Surrogate-model predictions

| Compound | Symmetry | System | Method | Remark | Result |
|---|---|---|---|---|---|
| ZnTe | F-43m | C interstitial [0], zinc-blende | ML-estimated r2SCAN | - | migration energy 0.59 eV |
| 2H-WSe2 | - | C_Se-Ca_W pair | ML-estimated HSE06 | - | fixed-charge binding energy (q = 0) 1.18 eV |
| Ge-I | - | Be on Ge's site next to a vacancy of Ge | estimated HSE06 | shallow levels aren't counted | E_C − ε(-2/-3) 0.12 eV |
| zinc-blende InP | - | Ti_In-Ni_i complex | ML-HSE06 | shallow levels aren't counted | thermodynamic +2/+1 level above the valence band 0.03 eV |
| monoclinic HfO2 | P21/c | vacant Hf site and the In-on-Hf substitution on neighbouring sites | ML-predicted HSE06 | shallow levels aren't counted | -1/-3 transition level relative to the CBM (downward) 3.57 eV |
| crystalline InGaZnO4, with Ga and Zn ordered in rows | - | interstitial O atom directly beside Ti on the In sublattice | ML-predicted HSE06 | - | pair binding energy at total charge +2 -0.19 eV |
| GaN | P63mc | Ti_int in the 0 charge state, wurtzite | estimated HSE06 | - | migration enthalpy 1.77 eV |
| 4H-SiC | - | Mg_C-H_i pair | ML-HSE06 | - | binding energy (positive if they attract) (Fermi level at mid-gap) 2.31 eV |
| beta-Si3N4 | P63/m | Sb_Si-Si_N complex | ML-predicted HSE06 | - | binding energy of the pair in charge state -1 3.16 eV |
| HfSiO4 | I41/amd | substitutional Ge on the Si site directly beside Mg substituting for Hf | estimated HSE06 | - | pair binding energy at total charge -2 0.13 eV |
| ZnSe | F-43m | Be interstitial in charge state +2, zinc-blende | estimated r2SCAN | - | rate-limiting migration barrier 0.72 eV |
| rutile TiO2 | P42/mnm | single Sc atom replacing Ti and Hf on the Ti sublattice side by side | ML-estimated HSE06 | shallow levels aren't counted | E(0/-1) − E_VBM 0.33 eV |
| hexagonal GeO2 | - | nearest-neighbor pair of P substituting for Ge and Mg at a Ge site | ML-HSE06 | shallow levels aren't counted | (+1/0) level measured from the valence band maximum 1.91 eV |
| molybdenite (MoS2) | P63/mmc | nearest-neighbor pair of I in place of one S atom and Fe in place of one Mo atom | ML-estimated HSE06 | - | pair binding energy for a Fermi level at mid-gap 0.03 eV |
| alpha-quartz SiO2 | - | tin replacing a silicon atom paired with substitutional zinc on the silicon sublattice | ML-HSE06 | - | binding energy (positive if they attract) (between neutral defects) 0.56 eV |
| HfZrO4 | Pc | complex of one N atom in an interstitial position and the Hf monovacancy at nearest-neighbour separation, an ordered alloy | ML-estimated HSE06 | shallow levels aren't counted | (+2/+1) level measured from the valence band maximum 0.99 eV |
| bixbyite In2O3 | - | nearest-neighbor pair of S substituting for O and Ge on the In site | ML-predicted HSE06 | shallow levels aren't counted | transition level above valence band (+7/+5) 0.41 eV |
| ZrSiO4 | I41/amd | Cl_O-Y_Zr pair | surrogate HSE06 | shallow levels aren't counted | location of ε(+1/0) above the valence band edge 0.33 eV |
| m-ZrO2 | - | interstitial Ni atom and the C_i defect side by side | ML-estimated HSE06 | shallow levels aren't counted | E(+4/+2) − E_VBM 2.69 eV |
| rock-salt TiC | - | As_C–V_C pair | ML-estimated r2SCAN | - | migration energy 4.55 eV |
| CaF2 | Fm-3m | vacancy-mediated Mo diffusion, fluorite-type, on Ca's site, paired with a vacancy of Ca, charge -1 | ML-estimated r2SCAN | - | migration enthalpy 2.6 eV |
| θ-Al2O3 | - | Cu_Al substitution beside substitutional Ba on the Al sublattice | ML-predicted HSE06 | - | Fermi-level-dependent binding energy at the conduction band's bottom -0.54 eV |
| beta-Ga2O3 | C2/m | complex of a molybdenum atom occupying a gallium site and zinc replacing a gallium atom | ML-predicted HSE06 | - | complex binding energy for total charge -1 0.05 eV |
| bulk 2H-WS2 | - | Y on W's site next to interstitial Fe | ML-estimated HSE06 | - | binding energy (positive if they attract) (Fermi level at mid-gap) 1.5 eV |
| rutile SnO2 | - | Ge_Sn-V_O pair | ML-predicted HSE06 | shallow levels aren't counted | energy of the +2/0 transition above the valence band top 2.46 eV |
| Si2N2O | - | interstitial Mo atom with charge +3, orthorhombic | ML-r2SCAN | - | migration barrier 1.07 eV |
| rhombohedral YOF | - | diffusion of interstitial vanadium, +1 charge state | surrogate r2SCAN | - | migration barrier 1.99 eV |
| wurtzite AlN | - | Ta_Al-V_Al complex | ML-estimated HSE06 | - | association energy for Ta_Al(+2) + v_Al(-1) → Ta_Al–v_Al(+1) 2.03 eV |
| BeO | - | Be-site Cu with an adjacent Be vacancy in charge state -1, wurtzite | ML-estimated r2SCAN | - | migration barrier 1.98 eV |
| CuAu-I ordered InGaAs2 | - | Zr on In's site next to interstitial H, an ordered alloy | surrogate HSE06 | - | pair binding energy at total charge +2 -0.23 eV |
| C | Fd-3m | single P atom replacing C as a nearest neighbour of Li at an interstitial site | estimated HSE06 | - | binding energy in the neutral charge state 2.61 eV |
| CdTe | F-43m | Ta_Cd–V_Cd pair in charge state 0, zinc-blende | ML-predicted r2SCAN | - | long-range migration barrier 1.46 eV |